Surrogate-model predictions

formula; theory; work of separation [J/m²]
P4/nmm ThOSe(001) on R-3m CuInO2(11-20); estimated r2SCAN+rVV10; 0.6